# Machine-learning estimates for possibly hypothetical materials

Q: What does ML-r2SCAN+rVV10 give for Mo(110) on Ta-ended TaB2(0001) (aluminium diboride structure) (remark: this method failed a lab check)?
A: The work of separation is 5.82 J/m².

Task: estimate the ML-r2SCAN+rVV10 result for tetragonal CuLaCa$_{2}$Se$_{4}$ [I4/m, no. 87].
Answer: shear modulus 28.6 GPa

Task: estimate the ML-HSE result for the orthorhombic Bi$_{9}$Mn$_{7}$Ba$_{2}$O$_{25}$(101) surface [Ibam, no. 72] (from the bulk band edges).
Answer: ionization energy 4.79 eV

Task: estimate the ML-RPBE result for the monoclinic FeCrP$_{4}$(001) surface [P2/m, no. 10].
Answer: adsorption energy of H by RPBE -0.25 eV

Task: estimate the ML-r2SCAN+rVV10 result for monoclinic NaCsSb$_{2}$Te$_{4}$ [P2$_{1}$, no. 4].
Answer: electron effective mass 0.39 electron masses

Q: What does ML-r²SCAN give for Cr in Ru at 850 K?
A: The free energy of segregation to grain boundaries is -0.18 eV.

Q: What does ML-r²SCAN give for orthorhombic GaZrPd$_{2}$ [Pmmn, no. 59]?
A: The estimated band gap is 0.00 eV.

Q: What does ML-r²SCAN give for cubic Sn$_{7}$Ga$_{9}$In$_{7}$Zn$_{10}$Ca [F$\bar{4}$3m, no. 216]?
A: The bulk modulus is 55 GPa.

Task: estimate the ML-r2SCAN+U and HSE06 result for monoclinic CrB$_{2}$O$_{8}$ [C2/c, no. 15].
Answer: static dielectric constant 5.58

Q: What does ML-r2SCAN+rVV10 give for Rb4In2As4Se6S5 [P1]?
A: The bulk modulus is 17.5 GPa.

Task: estimate the ML-DD-RSH-CAM result for a Te-on-N antisite (Te$_\text{N}$) in tetragonal Al$_{3}$CuN$_{2}$Te$_{2}$ [P$\bar{4}$m2, no. 115] (remark: further charges may be stable).
Answer: transition level above valence band (+1/0) 1.11 eV

Task: estimate the ML-r2SCAN with HSE06 band edges result for the ZrB$_{12}$/CdZnTe$_{2}$(110) metal-semiconductor junction (remark: this method failed a lab check).
Answer: electron barrier 0.44 eV

Q: What does ML-r²SCAN give for the Re$_{3}$Nb/a-HfO$_{2}$ interface (remark: a learned potential made the glass; this method failed a lab check)?
A: The effective work function is 3.91 eV.

Q: What does ML-r2SCAN+rVV10 give for C20H8Br2O2 [P21/c]?
A: The hole mass is 3.9 m_e.

Task: estimate the ML-r2SCAN+rVV10 result for Na and La on each other's sites in NaLa5S8 [I-4] (charge: 0).
Answer: energy to exchange two nearby atoms 0.88 eV

Q: What does ML-r²SCAN give for orthorhombic BiYSr$_{2}$Se$_{5}$ [Cmc2$_{1}$, no. 36]?
A: The electronic permittivity by r2SCAN is 7.54.

Q: What does ML-r²SCAN give for tetragonal W$_{3}$Pt$_{16}$SnIn$_{2}$ [P4/m, no. 83]?
A: The formation energy is -0.33 eV per atom.

Q: What does ML-HSE06 + SOC give for tetragonal CuYCs$_{2}$P$_{2}$ [P$\bar{4}$m2, no. 115]?
A: The hole mass is 1.00 m_e.

Task: estimate the ML-HSE result for Cs9S3Br2Cl [P-4m2].
Answer: estimated band gap 2.91 eV

Q: What does ML-r2SCAN+U give for monoclinic NiKGeF$_{6}$ [C2, no. 5]?
A: The formation energy is -2.57 eV per atom.

Q: What does ML-r²SCAN give for YbHf4In5Ge2Rh5 [P31m]?
A: The formation energy is -0.71 eV per atom.

Q: What does ML-r2SCAN+rVV10 give for the BiOBr monolayer/HfTe$_{2}$ interface?
A: The unrelaxed work of separation is 0.20 J/m².

Q: What does ML-r2SCAN+U give for trigonal Sn$_{2}$NiF$_{6}$ [P$\bar{3}$, no. 147] (remark: without LO-TO splitting)?
A: The highest zone-center phonon is 472 cm⁻¹.

Task: estimate the ML-r²SCAN result for the hexagonal K$_{4}$Hf$_{9}$B(11$\bar{2}$0) surface [P6$_{3}$/mmc, no. 194].
Answer: work function 2.46 eV

Q: What does ML-r²SCAN give for the triclinic BiAs$_{2}$H$_{3}$O$_{6}$(100) surface [P1, no. 1] (from the bulk band edges)?
A: The ionization energy is 6.55 eV.

Q: What does ML-r²SCAN give for tetragonal Au$_{2}$MnCr [I$\bar{4}$m2, no. 119]?
A: The plasma frequency is 4.62 eV.

Q: What does ML-r2SCAN+rVV10 with HSE06 band edges give for a tetragonal TiGa$_{3}$(112)/orthorhombic NaMgF$_{3}$(010) Schottky contact (remark: this method failed a lab check)?
A: The electron barrier is 3.06 eV.

Q: What does ML-RPBE give for the tetragonal Mn$_{2}$VTa(110) surface [P4/mmm, no. 123]?
A: The adsorption energy of S by RPBE is -2.96 eV.

Task: estimate the ML-r2SCAN+rVV10 with HSE06 band edges result for a tetragonal CuAl$_{2}$(101)/rhombohedral B$_{6}$O(01$\bar{1}$2) Schottky contact (remark: this method failed a lab check).
Answer: electron barrier 1.08 eV

Q: What does ML-r2SCAN+rVV10 with HSE06 band edges give for a cubic BaMoO$_{3}$(100)/InSe(0001) (P6$_{3}$/mmc) Schottky contact (remark: this method failed a lab check)?
A: The electron barrier is -0.10 eV.

Task: estimate the ML-r²SCAN result for orthorhombic WCaON$_{2}$ [Pmc2$_{1}$, no. 26].
Answer: electronic permittivity by r2SCAN 8.0

Q: What does ML-r2SCAN+rVV10 give for orthorhombic LiGeBr$_{3}$ [Cmc2$_{1}$, no. 36]?
A: The hole mass is 1.37 m_e.